At the ML-r²SCAN+rVV10 level, amorphous In96Zn4 oxide (remark: a learned potential made the glass) shows a mean bond distance of 2.155 Å.

At the ML-r²SCAN+rVV10 level, amorphous Se0.55S0.26Zr0.19 (remark: a learned potential made the glass) shows a mean bond distance of 2.438 Å.